Dy₅CaGe₃S₁₁ (space group Cmmm) was studied in ML-r2SCAN, where its binding energy per atom relative to free atoms (SOC included) equals 5.06 eV per atom.